Machine-learning estimates, not calculations

formula, method, W_sep [J/m2]
NiB(110) on a TiGe2(010) substrate, surrogate r²SCAN+rVV10, 2.62
LiGa(110) on a HoMg(110) substrate, surrogate r²SCAN+rVV10, 1.77